{"formula": "cubic Zn", "sg": "I-43m", "case": "Sb at infinite dilution", "xc": "ML-r2SCAN", "heat of solution from its element [eV]": 0.90}
{"formula": "hexagonal ScTi2S3", "sg": "P63/mmc", "xc": "ML-r2SCAN+rVV10", "energy of formation [eV/atom]": -1.79}